Estimates, from a fitted model

For each compound: ML-estimated thermal conductivity λ [W/(m K)]; ML-estimated Debye characteristic temperature [K]; ML-estimated melting point [K]; ML-estimated volume per atom [Å³/atom]
Sb2.1As0.9S2 1.0 220 841 24.3
Cd3Ge2Pt6 19 230 1262 16.64
Tl2S3 0.74 140 663 25.8
LuGa6As2H3O17 2.8 440 1339 10.84
Sr3Al2P4 2.4 330 1730 24.9
Li4Si3Te2O14 3.5 580 1344 10.60
Pb0.7Sn0.3S 0.69 200 1116 25.6
KPb2Br5 0.39 120 708 31.4